A fitted model's guesses for possibly hypothetical materials:

- Fm-3m Ca(100) on P63/mmc Zr(0001): ML-r²SCAN+rVV10 (remark: this method failed a lab check) work of separation W_sep 1.7 J/m^2